Rough figures, taken from calculations and perturbed at random.

The impurity segregation energy (interface minus bulk Al0.25Ga0.75As) for substitutional Bi on the As site at the Al0.25Ga0.75As/GaAs(001) interface (1.56×10¹⁴ per cm²), according to approximate HSE, is -0.1 eV.
Based on approximate r²SCAN, the impurity segregation energy (interface minus bulk Si0.5Ge0.5) for H as an interstitial at the interface of Si0.5Ge0.5 on Si(001) (1.69×10¹⁴ per cm²) (remark: the alloy is an ordered stand-in) is estimated at -0.05 eV.
Turning to In0.5Al0.5P on In0.5Ga0.5P(001) with Cu incorporated interstitially at the interface (0.78×10¹⁴ per cm²), the approximate r²SCAN impurity segregation energy (interface minus bulk In0.5Al0.5P) amounts to about 0.0 eV.
Approximate HSE puts the impurity segregation energy (interface minus bulk Al0.25Ga0.75N) for Te in place of N at the interface of Al0.25Ga0.75N on GaN(0001) (2.85×10¹⁴ per cm²) at about -0.2 eV.
Going by approximate HSE, the impurity segregation energy (interface minus bulk GaAs) for Se incorporated on As or P sites at the In0.5Ga0.5P/GaAs(001) heterojunction interface (1.56×10¹⁴ per cm²) should be about -0.1 eV.
Within the approximate r²SCAN approximation, the impurity segregation energy (interface minus bulk In0.5Ga0.5P) for substitutional O on the P site at the In0.5Al0.5P/In0.5Ga0.5P(001) interface (1.55×10¹⁴ per cm²) takes the value about -0.9 eV.
The short answer is that the approximate r²SCAN impurity segregation energy (interface minus bulk Al0.5Ga0.5As) for Al0.5Ga0.5As on GaAs(001) with Cl incorporated interstitially at the interface (1.56×10¹⁴ per cm²) is 0.00 eV.
The impurity segregation energy (interface minus bulk GaAs) obtained with approximate HSE for interfacial Cu_i in GaAs/Ge(001) (1.55×10¹⁴ per cm²) (remark: another sort of site lies lower) is -0.33 eV.
Note that the approximate r²SCAN impurity segregation energy (interface minus bulk Si0.75Ge0.25) for Be_Ge or Be_Si at the Si0.75Ge0.25/Si(001) interface (0.84×10¹⁴ per cm²) (remark: the alloy is an ordered stand-in) is 0.00 eV.
The short answer is that the approximate r²SCAN ΔE_seg (bulk Ge → interface) for Te in place of Ge at the interface of GaAs on Ge(001) (0.78×10¹⁴ per cm²) is about -0.20 eV.
The approximate HSE result for the impurity segregation energy (interface minus bulk Si0.75Ge0.25) of Te in place of Ge or Si at the interface of Si on Si0.75Ge0.25(001) (1.66×10¹⁴ per cm²) (remark: the alloy is an ordered stand-in) is about -0.1 eV.
In approximate r²SCAN, the impurity segregation energy (interface minus bulk GaAs) associated with O as an interstitial at the interface of GaAs on Ge(001) (0.78×10¹⁴ per cm²) (remark: a nearly equal site gives another shift) is about -0.51 eV.
